# Estimates from a network trained on simulations for materials that may not exist (not calculations)

CaPdF₆(011̄2) on rhombohedral Al₂O₃(0001); ML-r²SCAN+rVV10 (remark: this method failed a lab check); separation work: 1.1 J/m2
TiS₃(001) on RhF₃(011̄2); ML-r²SCAN+rVV10 (remark: this method failed a lab check); separation work: 0.6 J/m2
Fm-3m Co2FeAl(100) on Pnma TlAgTe(001); ML-r²SCAN+rVV10 (remark: this method failed a lab check); separation work: 2.0 J/m2
BaNb₄O₆(001) on CaTe(100); ML-r²SCAN+rVV10 (remark: this method failed a lab check); separation work: 0.7 J/m2
Pr(0001) on Zn(0001); ML-r²SCAN+rVV10 (remark: this method failed a lab check); separation work: 2.2 J/m2
MgAl₂O₄(100) on cubic La(100); ML-r²SCAN+rVV10 (remark: this method failed a lab check); separation work: 2.6 J/m2
Pd₁₆S₇(110) on Ba₂ZrS₄(101); ML-r²SCAN+rVV10 (remark: this method failed a lab check); separation work: 1.6 J/m2
AlN(101̄0) on RuP₂(010); ML-r²SCAN+rVV10 (remark: this method failed a lab check); separation work: 1.8 J/m2
SrCu₂O₂(100) on ScNbO₄(010); ML-r²SCAN+rVV10 (remark: this method failed a lab check); separation work: 1.3 J/m2
P6222 NbGe2(0001) on P-3m1 Mg3Sb2(01-11), fit 2; ML-r²SCAN+rVV10 (remark: this method failed a lab check); separation work: 1.3 J/m2
WTe₂(001) on KHgF₃(100); ML-r²SCAN+rVV10 (remark: this method failed a lab check); separation work: 0.6 J/m2
BaNbO₃(100) on SrTa₄O₁₁(112̄0); ML-r²SCAN+rVV10 (remark: this method failed a lab check); separation work: 1.9 J/m2